Surrogate-model predictions

Fm-3m Au(100) on P4/nmm TaMoN(001)
functional: surrogate r2SCAN+rVV10
work of separation (WoS): 1.8 J m⁻²